Surrogate-model predictions

Crystal; Theory; Remark; Work of separation [J/m²]
trigonal Pd3P2S8(0001)/xenotime TbPO4(100) interface; ML-estimated r²SCAN+rVV10; -; 0.21
Pm-3m ScAl3(111) on Fm-3m VH2(111); ML-estimated r²SCAN+rVV10; -; 2.41
rhombohedral Sb(01-15)/orthorhombic CaCl2(100) interface; ML-estimated r²SCAN+rVV10; this method failed a lab check: work of separation; 0.18
β-Ta2N(10-10)/orthorhombic CrB(021) interface; ML-estimated r²SCAN+rVV10; -; 5.11
fcc Rh(110)/fcc Co(111) interface; ML-estimated r²SCAN+rVV10; -; 4.4
Fd-3m LaNi2(100) on Pm-3m VTc(111); ML-estimated r²SCAN+rVV10; -; 3.7
hexagonal TiB2(10-12)/β-Mo2N(001) interface; ML-estimated r²SCAN+rVV10; -; 4.56
TaN(11-20) [P-6m2]/vacancy-ordered double perovskite Cs2ZrCl6(110) interface; ML-estimated r²SCAN+rVV10; this method failed a lab check: work of separation; 0.66
Cmcm ZrSi2(010) on Fm-3m ThSe(100); ML-estimated r²SCAN+rVV10; -; 2.28
orthorhombic Zn2SnO4(100) [spinel (110)]/orthorhombic BaAu2P4(001) interface; ML-estimated r²SCAN+rVV10; -; 1.5
cubic DyH2(111)/tetragonal PdS(101) interface; ML-estimated r²SCAN+rVV10; this method failed a lab check: work of separation; 2.11
cubic PdCu3(110)/hexagonal Co(0001) interface; ML-estimated r²SCAN+rVV10; -; 3.04
orthorhombic BaAg2(011)/cubic SrMg(100) interface; ML-estimated r²SCAN+rVV10; -; 1.2
trigonal Co2AlSi2(0001)/orthorhombic CsCuO(010) interface; ML-estimated r²SCAN+rVV10; this method failed a lab check: work of separation; 0.61
I-4 Cu2ZnGeTe4(100) on F-43m TiCoSb(100); ML-estimated r²SCAN+rVV10; -; 1.5
orthorhombic Ag3PSe4(010)/hexagonal BaAgP(0001) interface; ML-estimated r²SCAN+rVV10; -; 0.69
pyrite-type PdAs2(110)/orthorhombic PdP2O6(010) interface; ML-estimated r²SCAN+rVV10; this method failed a lab check: work of separation; 0.64
cubic Mo3Si(111)/rhombohedral RbSmO2(0001) interface; ML-estimated r²SCAN+rVV10; this method failed a lab check: work of separation; 0.58
orthorhombic Y4C5(110)/cubic SrMg(110) interface; ML-estimated r²SCAN+rVV10; -; 1.51
Ni(001)/B-terminated Ta2B(001) interface; ML-estimated r²SCAN+rVV10; this method has passed no lab check, and failed one on pairs that react; 4.92
orthorhombic BaI2(001)/hexagonal LiO(0001) interface; ML-estimated r²SCAN+rVV10; -; 0.54
fcc Au(111)/tetragonal CrO2(100) interface; ML-estimated r²SCAN+rVV10; -; 0.96
R-3m Bi(0001) on Fm-3m Rb2Te(111); ML-estimated r²SCAN+rVV10; this method failed a lab check: work of separation; 0.19
rhombohedral RhF3(01-12)/trigonal SrMg2Sb2(0001) interface; ML-estimated r²SCAN+rVV10; -; 2
rhombohedral MoS2(0001)/hexagonal InN(11-20) interface; ML-estimated r²SCAN+rVV10; -; 0.46
monoclinic Ga2O3(100)/hexagonal InGaO3(11-20) interface; ML-estimated r²SCAN+rVV10; -; 0.99
P21212 Pd7Se4(010) on Pm-3m YbHg(100); ML-estimated r²SCAN+rVV10; -; 3.06
C2/m TaAs2(20-1) on P-3m1 CaMg2N2(0001); ML-estimated r²SCAN+rVV10; this method failed a lab check: work of separation; 1
I4/mmm BaO2(110) on R-3m Sr3P2O8(01-15); ML-estimated r²SCAN+rVV10; -; 0.8
NiAs-type RhTe(10-11)/β-Mn-type Mo3Al2C(110) interface; ML-estimated r²SCAN+rVV10; -; 3.29
Pm-3m VIr3(110) on Fm-3m Co2MnSi(111); ML-estimated r²SCAN+rVV10; -; 4.94
Rh(111) on Pd2Si(10−11) (Fe2P structure); ML-estimated r²SCAN+rVV10; this method has passed no lab check, and failed one on pairs that react; 3.56